| compound | space group | theory | spectral reflectance R(λ) at 550 nm [%] |
|---|---|---|---|
| La3Sb2Ge3 | Cmcm | ML-r²SCAN | 46.4 |